Machine-learning estimates, not calculations

Calculations on a complex of indium substituting for hafnium and selenium replacing an oxygen atom in monoclinic HfO2 with ML-estimated HSE06 yield an equilibrium binding energy at the host's own trapped hole's level of 1.27 eV.